Surrogate-model predictions

Pm-3n Nb3Au(110) on Cmcm Y3Ge4(001) / estimated r²SCAN+rVV10 / interface separation energy: 3.07 J m-2
Fe(110) bonded to Ta2C(01−11) / estimated r²SCAN+rVV10 (remark: this method has passed no lab check, and failed one on pairs that react) / work of interfacial separation per unit area: 4.34 J m-2
tetragonal Si3Ge(110) [diamond structure (100)] covered by orthorhombic PtGe(001) / estimated r²SCAN+rVV10 (remark: this method failed a lab check: work of separation) / interface separation energy: 2.59 J m-2
I4/mcm SrS2(112) on R-3m RbErO2(0001) / estimated r²SCAN+rVV10 / interface separation energy: 0.36 J m-2